Approximate values from a learned model (not calculations).

At the ML-r2SCAN+rVV10 level, Hg2Sn2Li3NaTe8 (space group #121) (temperature: 300) shows an isotopically pure average lattice thermal conductivity at 300 K (r2SCAN, BTE) of 0.63 W/m-K.
At the ML-r2SCAN+rVV10 level, a two-layer NiI2 slab (remark: this method failed a lab check) shows an energy per unit area required to separate the layers of 0.228 J m-2.
At the ML-r2SCAN+U level, a neutral O vacancy in Ce2NiTe5O15 (space group P21212) (O-rich) shows a formation energy E_f of 1.79 eV.
At the ML-r2SCAN+rVV10 level, an InZnBa4(101) slab (space group #123) shows a workfunction of 2.46 eV.
At the ML-r2SCAN+rVV10 with HSE06 band edges level, the tetragonal ZrAl3 (001)/tetragonal InGaP2 (001) [zincblende (100)] contact (remark: this method failed a lab check) shows a Schottky barrier Φ_n of 1.01 eV.
At the ML-r2SCAN+U level, MgAsO4·H2O (space group #15) (calculated at 300 K) shows a phonon thermal conductivity of the isotopically pure crystal of 4.7 W/m-K.
At the ML-r2SCAN+rVV10 level, B-terminated CuAl2-structured W2B (001) with a Ni (001) overlayer (remark: this method failed a lab check) shows a reversible work per unit area to separate the interface into two free surfaces of 4.94 J m-2.
At the ML-HSE06 level, the (101) surface of Sr7Cu4SeO6F4 (space group P4/nmm) (from the bulk band edges) shows an IP of 3.62 eV.